Estimates, from a fitted model

Columns: ML-estimated enthalpy of formation [eV per atom]; ML-estimated bulk modulus [GPa]; ML-estimated highest Γ-point phonon frequency [cm⁻¹]
Ca8NdMn3Fe3O20 is -2.7 160 712
Cr6Si2S is -0.37 160 464
ZnCo3 is -0.07 160 272
In7Cu3 is -0.06 69 174
Sr2HfO4 is -3.5 130 681
Pt2O6 is -0.25 100 818
Nd(HSe)3 is -0.9 27 2147
CuGaGeO4F is -1.9 120 914
GaI3Cl6 is -0.67 9 410
Na3CoN2 is -0.20 45 812
ZnP4 is -0.23 71 482
GeO is -1.4 40 571
Pnma NdHS2 is -1.6 57 1455
Co2GeIr is -0.18 250 246
As4Ce3 is -1.4 79 222
kieserite-type CoH2SeO5 is -1.0 47 2328
K3HoF6 is -3.6 34 449
Imma NaAlTiH2O5 is -2.5 73 2235
Sm3ClO4 is -3.7 100 558
Ca3Ho4O9 is -3.7 120 666
NaCs2CeI6 is -1.7 13 155
C2/c MgH2SeO5 is -1.5 48 2581
K5Pr4BiO10 is -2.6 67 537
H1.5Mo0.05Ti0.95 is -0.45 130 1424